Please note that all values here are machine-learned estimates of the indicated method's results, not actual calculations or measurements. Some random noise has been added.

Using ML-predicted HSE06, we find that the pair binding energy (neutral charge states, negative if unbound) for the 1NN complex of an extra Li atom between lattice sites with Fe on the Ge sublattice in Ge (Fd-3m) is about 1.7 eV.
The ML-predicted HSE06 data give the association energy (energy released on pairing, with all species neutral) for Ba at a site normally held by Si directly beside S substituting for Si in SiGe, ordered as zinc blende (the real alloy is random) as 1.8 eV.
The pair dissociation energy (energy needed to split the neutral pair into isolated neutral defects) for a complex of Cu at an interstitial site and substitutional Cr at nearest-neighbour separation in Si, according to ML-predicted HSE06, is 2.9 eV.
In the case of a single Cl interstitial in the first coordination shell of a substitutional Ba atom in silicon, the binding energy (neutral pair relative to its separate neutral parts, positive if bound) from ML-predicted HSE06 is about 2.31 eV.
The entry for a monovacancy with one Sb substituted in its first shell in Si after capturing Sc at an interstitial site records the ML-predicted HSE06 incremental binding energy (separate cluster and interstitial minus the combined complex, all neutral) as about 3.4 eV.
Note that the ML-predicted HSE06 defect-pair binding energy (all species neutral, positive for attraction) for the Cr-on-Ge substitution directly beside the F-on-Si substitution in SiGe, ordered as zinc blende (the real alloy is random) is 2.0 eV.
Entry for a complex of substitutional Bi on the Si site and a single vanadium interstitial at nearest-neighbour separation in SiGe, ordered as zinc blende (the real alloy is random): ML-predicted HSE06 association energy (energy released on pairing, with all species neutral) = 0.1 eV.
If ML-predicted HSE06 is used for a defect pair in SiGe with a vacancy left by a missing Ge atom next to an extra Zn atom between lattice sites, the resulting neutral-state binding energy is 4.3 eV.
With the ML-predicted HSE06 functional, the binding energy (cost of moving the two defects far apart, all species neutral) for an interstitial S atom as a nearest neighbour of substitutional Ag on the Si site in Si (Fd-3m) works out to 1.42 eV.
The pair dissociation energy (energy needed to split the neutral pair into isolated neutral defects) for a complex of the Hf_i defect and a single vacancy at nearest-neighbour separation in germanium, according to ML-predicted HSE06, is 2.5 eV.
Question: For the nearest-neighbour pair of a single Cu atom replacing Ge and one Hf atom in an interstitial position in Ge, what is the neutral binding energy (referenced to the two isolated neutral defects, positive if pairing is favoured) in ML-predicted HSE06? Answer: about 2.31 eV.
If ML-predicted HSE06 is used for Si (Fd-3m) containing the Pt interstitial attached to a dopant-vacancy complex of composition Mg3V (remark: all defects neutral), the resulting interstitial-to-cluster binding energy is 2.44 eV.
For a system consisting of Mn occupying one Si site and a single Ru interstitial on neighbouring sites in Si (Fd-3m), the ML-predicted HSE06 neutral complex binding energy is 2.3 eV.
Note on the complex formed when one Sc atom in an interstitial position joins the In4V complex in Si: sequential binding energy (energy with which the preformed neutral cluster holds one further neutral interstitial) with ML-predicted HSE06 is 0.89 eV.
The table lists the ML-predicted HSE06 binding energy (cost of moving the two defects far apart, all species neutral) for the 1NN complex of Cl at an interstitial site with the Sr-on-Si substitution in silicon as 2.0 eV.
For a vacant site bordered by one Mg and two Te in substitutional positions in silicon (remark: all defects neutral), ML-predicted HSE06 gives the overall binding energy as 7.94 eV.
With exchange and correlation described by ML-predicted HSE06, the neutral-state binding energy for Cu on a host lattice site in the first coordination shell of substitutional Pt in germanium is 0.3 eV.
In the ML-predicted HSE06 description of a vacancy with one In and two Zn on neighbouring lattice sites in germanium, the full dissociation energy (cost of separating the cluster into a vacancy and individual dopants, all neutral) is 3.1 eV.
